Neural-network predictions (not calculations)

With ML-r²SCAN, we obtain for ordered Mg<sub>0.75</sub>Zn<sub>0.25</sub>Ag<sub>2</sub>Se<sub>1.5</sub>S<sub>0.5</sub> (space group No. 65) (remark: without LO-TO splitting) a highest phonon wavenumber at q = 0 (without LO–TO splitting) of 321 cm^-1.
With an ML model of a dielectric-dependent hybrid+SOC, we obtain for a LaLuO<sub>3</sub>/KTaO<sub>3</sub> heterostructure, strained to Ba<sub>0.5</sub>Sr<sub>0.5</sub>TiO<sub>3</sub> (001) (remark: this method failed a lab check) a valence-band edge of the first layer above that of the second layer of 0.5 eV.